Source of all values: a machine-learned model estimating the named method's output, not calculations or measurements. Some random noise has been added.

Based on ML-HSE06, the binding energy (energy released when two neutral defects form a neutral pair) for an interstitial Ti atom immediately neighbouring one Ag atom in an interstitial position in Ge is estimated at about 0.6 eV.
For Si (Fd-3m) with Ru occupying one Si site sitting right next to a single Bi atom replacing Si, the pairing energy (isolated neutral defects minus neutral pair, positive if bound) expected from ML-HSE06 is 1.4 eV.
System: vanadium at an interstitial site next to the In_Si substitutional defect in SiGe, ordered as zinc blende (the real alloy is random); functional: ML-HSE06; binding energy (separated minus paired, all defects neutral): about 1.3 eV.
In this work, the neutral-pair binding energy for the 1NN complex of an interstitial O atom with one W atom in an interstitial position in SiGe at the ML-HSE06 level is about 0.4 eV.
What does ML-HSE06 give for the binding energy of the added interstitial of the complex formed when an interstitial W atom joins a single P2V defect in Ge (remark: all defects neutral)? 4.1 eV.
Method: ML-HSE06; property: interstitial trapping energy (energy before capture minus energy after, neutral charge states throughout); structure: a monovacancy with one Sb substituted in its first shell in germanium with an extra Pt atom between lattice sites attached; value: about 3.7 eV.
We report the ML-HSE06 pair dissociation energy (energy needed to split the neutral pair into isolated neutral defects) for substitutional Br on the Ge site and an interstitial Li atom side by side in SiGe, ordered as zinc blende (the real alloy is random) as about 1.0 eV.
ML-HSE06 | an interstitial Au atom and an interstitial Pd atom on neighbouring sites in Ge (Fd-3m) | pair binding energy (energy of the isolated neutral defects minus that of the neutral pair) | 1.6 eV
The binding energy of the added interstitial obtained with ML-HSE06 for the Bi2V cluster in silicon after capturing the Zn_i defect (remark: all defects neutral) is about 3.46 eV.
With exchange and correlation described by ML-HSE06, the sequential binding energy (energy with which the preformed neutral cluster holds one further neutral interstitial) for one Nb atom in an interstitial position bound to the dopant-decorated vacancy InV in Ge is about 3.0 eV.
ML-HSE06 | the first-neighbour pair formed by the Ga_Ge substitutional defect and the Te_Ge substitutional defect in Ge (Fd-3m) | binding energy (neutral pair relative to its separate neutral parts, positive if bound) | 2.32 eV
With ML-HSE06, the trapping energy (energy released when the neutral cluster binds one more neutral interstitial) for the defect in Si (Fd-3m) made by adding an extra Li atom between lattice sites to the dopant-decorated vacancy Bi2V is 1.3 eV.
We report the ML-HSE06 pair stabilization energy (energy saved by combining two neutral defects into a neutral complex) for vanadium at a site normally held by Ge adjacent to a single N interstitial in SiGe (F-43m) as 3.11 eV.
The neutral-state binding energy for substitutional Se on the Ge site and Bi on a host lattice site in adjacent positions in the germanium lattice, according to ML-HSE06, is 1.1 eV.
In the ML-HSE06 description of Cu at an interstitial site attached to the dopant-decorated vacancy Mg3V in Ge, the trapping energy (energy released when the neutral cluster binds one more neutral interstitial) is 2.06 eV.
